Learned estimates of DFT results for materials that may not exist:

ML-DFT-r2SCAN run on Eu7ThAs16Ir8 in P4/nmm finished: estimated Eg = 0.00 eV